* LiCdZnInTe4 in I-4: ML-r2SCAN formation energy -0.7 eV/atom
* triclinic Mg4P6N12S in P1, no. 1: ML-r2SCAN predicted VBM–CBM gap 5.4 eV
* triclinic Li4Nd6PbS7O6 in P-1, no. 2: ML-r²SCAN+rVV10 K0 77 GPa
* rhombohedral Sr2B2Pd3O11 in R3c, no. 161, temperature: 300: ML-r2SCAN average lattice thermal conductivity κL at 300 K without isotope scattering (Boltzmann transport equation, r2SCAN) 4 W/m-K